Predictions of a model fitted to DFT for possibly hypothetical materials (not calculations).

ML-r²SCAN+U shifted to the HSE06 gap gives MgFeHf4O10 (P-3c1) a long-wavelength refractive-index anisotropy of 0.053.

ML-DFT (r2SCAN) predicts that Zn₆CaSi₂ (P4/mmm) has a mean atomic volume of 16.4 Å³ per atom.

ML-HSE06+SOC gives ZnS0.125Te0.875/In0.375Al0.1875Ga0.4375As on ZnTe(001) a predicted band gap of ZnS₀.₁₂₅Te₀.₈₇₅ of 1.77 eV.

ML-DFT (r2SCAN) predicts that Re₃ZrLa₂Ge₄ (P-4m2) has a cohesive energy per atom of 5.75 eV per atom.

ML-r²SCAN+U predicts that Ni₂Ca₃O₇ (Cmc2₁) has a highest plasma frequency ω_p in any direction of 1.12 eV.

ML-DFT (r2SCAN) gives Nb3Te8PdRh2Se2 (P4/nmm) a ρ_0λ along the best axis of 22.7 ×10⁻¹⁶ Ω m².

ML-DFT (r2SCAN) predicts that BaMgIn3 (I-4m2) has a Debye temperature θ_D of 231 K.

ML-DFT (r2SCAN) gives Zr₆Mn₂Y₃ (P6₃/m) a Debye temperature θ_D of 262 K.